Surrogate-model predictions

estimated r²SCAN+rVV10 run on WC(10-10) (P-6m2) on an AuSn(10-10) (P6₃/mmc) substrate finished: work of separation per unit area = 1.6 J/m2